# ML estimates for possibly hypothetical materials

ML-r²SCAN+rVV10 predicts that indium tin sulfide (In2SnS4) (C2/m, #12) has an electron effective mass m* of 0.32 mₑ.
ML-DFT (r2SCAN) predicts that Y4Er6Cd5Te20 (Ibam) has an electron effective mass m* of 0.47 mₑ.
ML-DFT (r2SCAN) gives KSn2S4N11 (Pm) an electron effective mass m* of 0.81 mₑ.
ML-r²SCAN+rVV10 predicts that Bi4NbO7Cl3 (Pc, #7) has an electron effective mass m* of 0.60 mₑ.
ML-r²SCAN+rVV10 gives SrSeO4·4H2O (Cmce, #64) an electron effective mass m* of 0.59 mₑ.
ML-r²SCAN+rVV10 gives yttrium niobium sulfide (YNbS4) (C2/m, #12) an electron effective mass m* of 0.51 mₑ.
ML-DFT (r2SCAN) gives barium magnesium fluoride (Ba2MgF8) (Cm, #8) an electron effective mass m* of 12.5 mₑ.
ML-r²SCAN+rVV10 gives C10H12Br10Se8 (P-1, #2) an electron effective mass m* of 1.82 mₑ.
ML-r²SCAN+U predicts that Co2As2O5 (Pccn, #56) has an electron effective mass m* of 5.4 mₑ.
ML-DFT (r2SCAN) predicts that Ba2OF2 (C2/m, #12) has an electron effective mass m* of 0.64 mₑ.
ML-r²SCAN+rVV10 predicts that CoTeIBr (P-1, #2) has an electron effective mass m* of 1.98 mₑ.
ML-r²SCAN+rVV10 gives KIn3Te5 (P213) an electron effective mass m* of 0.62 mₑ.
ML-DFT (r2SCAN) predicts that lanthanum titanium oxide (La2Ti3O9) (I23, #197) has an electron effective mass m* of 1.02 mₑ.
ML-DFT (r2SCAN) gives barium copper chromium sulfide (BaCuCrS3) (Cmcm, #63) an electron effective mass m* of 1.22 mₑ.
ML-DFT (r2SCAN) gives radium cerium nitride (RaCeN2) (P63/mmc, #194) an electron effective mass m* of 0.83 mₑ.
ML-r²SCAN+rVV10, without spin-orbit coupling, over all directions predicts that SnGe2O3S3 (R3) has an electron effective mass m* of 0.39 mₑ.
ML-r²SCAN+U gives BaNa3TaCo2O8 (P-1, #2) an electron effective mass m* of 17.8 mₑ.
ML-r²SCAN+U gives nickel indium aluminum oxide (NiInAlO4) (Imma, #74) an electron effective mass m* of 0.33 mₑ.
ML-DFT (r2SCAN) gives CaLa4PdO8 (Cmmm) an electron effective mass m* of 1.31 mₑ.
ML-r²SCAN+U+rVV10 predicts that K2HgBr4 (potassium tetrabromomercurate) (P21/m, #11) has an electron effective mass m* of 0.53 mₑ.
ML-DFT (r2SCAN) predicts that sodium magnesium fluoride (Na2MgF4) (Pbam, #55) has an electron effective mass m* of 0.57 mₑ.
ML-r²SCAN+U predicts that strontium zinc cobalt fluoride (SrZnCo2F8) (P-1, #2) has an electron effective mass m* of 0.61 mₑ.
ML-DFT (r2SCAN) gives RbLi3Se2 (C2/m) an electron effective mass m* of 0.33 mₑ.
ML-DFT (r2SCAN) predicts that Ra4Ta2O9 (C2/c) has an electron effective mass m* of 0.71 mₑ.
ML-r²SCAN+rVV10 gives FrKNa4Sb2S8 (P1, #1) an electron effective mass m* of 1.11 mₑ.
ML-DFT (r2SCAN) predicts that Rb3Bi(PO4)2 (I-4m2, #119) has an electron effective mass m* of 0.87 mₑ.
ML-r²SCAN+rVV10 gives C13H9ClCu2N4 (P-1) an electron effective mass m* of 5.2 mₑ.
ML-r²SCAN+rVV10 predicts that C4H4B2N20 (P-1, #2) has an electron effective mass m* of 10.2 mₑ.
ML-DFT (r2SCAN) predicts that CoTcO4Cl (Pmn21, #31) has an electron effective mass m* of 9.2 mₑ.
ML-r²SCAN+U predicts that ZnMnGe2O6 (R3) has an electron effective mass m* of 0.29 mₑ.
ML-DFT (r2SCAN) gives SrMg(SO4)2 (P-3, #147) an electron effective mass m* of 0.52 mₑ.
ML-r²SCAN+rVV10 gives Cs2SnTeS4 (I4/mcm, #140) an electron effective mass m* of 0.60 mₑ.